According to ML-r2SCAN with hybrid band edges, amorphous Zn0.9Hf0.1O0.67N0.29 on Si (remark: a learned potential made the glass; this method failed a lab check) has a ΔEc (insulator relative to the semiconductor) of -0.62 eV.
At the ML-r2SCAN with hybrid band edges level, amorphous In0.8Al0.2O1.6 on 4H-SiC (remark: a learned potential made the glass; this method failed a lab check) shows a ΔEc (insulator relative to the semiconductor) of -1.85 eV.
At the ML-r2SCAN with hybrid band edges level, amorphous Sn0.8Sm0.2O1.9 on GaN (remark: a learned potential made the glass; this method failed a lab check; 4f levels left out) shows a ΔEc (insulator relative to the semiconductor) of -0.80 eV.
According to ML-r2SCAN with hybrid band edges, the amorphous Er₀.₆Ga₀.₄O₁.₅/4H-SiC insulator-semiconductor interface (remark: a learned potential made the glass; this method failed a lab check; 4f levels left out) has a ΔEc (insulator relative to the semiconductor) of -0.21 eV.
At the ML-r2SCAN with hybrid band edges level, the amorphous Hf₀.₄Zr₀.₆O₂/SiGe insulator-semiconductor interface (remark: a learned potential made the glass; this method failed a lab check) shows a ΔEc (insulator relative to the semiconductor) of 1.66 eV.
At the ML-r2SCAN with hybrid band edges level, the amorphous Ho₀.₇Sn₀.₃O₁.₆₅/4H-SiC insulator-semiconductor interface (remark: a learned potential made the glass; this method failed a lab check; 4f levels left out) shows a ΔEc (insulator relative to the semiconductor) of -0.69 eV.
According to ML-r2SCAN with hybrid band edges, the amorphous La₀.₉Pr₀.₁O₁.₅/GaN insulator-semiconductor interface (remark: a learned potential made the glass; this method failed a lab check; 4f levels left out) has a ΔEc (insulator relative to the semiconductor) of 1.65 eV.
According to ML-r2SCAN with hybrid band edges, the amorphous Al₀.₆Zn₀.₄O₁.₃/GaN insulator-semiconductor interface (remark: a learned potential made the glass; this method failed a lab check) has a ΔEc (insulator relative to the semiconductor) of 1.35 eV.
At the ML-r2SCAN with hybrid band edges level, the amorphous Zr₀.₉Be₀.₁O₁.₉/4H-SiC insulator-semiconductor interface (remark: a learned potential made the glass; this method failed a lab check) shows a ΔEc (insulator relative to the semiconductor) of 0.37 eV.
At the ML-r2SCAN with hybrid band edges level, the amorphous Sc₀.₇Si₀.₃O₁.₆₅/Si₃Ge insulator-semiconductor interface (remark: a learned potential made the glass; this method failed a lab check) shows a ΔEc (insulator relative to the semiconductor) of 2.24 eV.
At the ML-r2SCAN with hybrid band edges level, the amorphous Zr₀.₉Hf₀.₁O₁.₇₁N₀.₁₉/1L MoS₂ insulator-semiconductor interface (remark: a learned potential made the glass; this method failed a lab check) shows a ΔEc (insulator relative to the semiconductor) of 1.75 eV.
According to ML-r2SCAN with hybrid band edges, the amorphous Si₀.₆Sr₀.₄O₀.₉₇N₀.₄₂/SiGe insulator-semiconductor interface (remark: a learned potential made the glass; this method failed a lab check) has a ΔEc (insulator relative to the semiconductor) of 2.30 eV.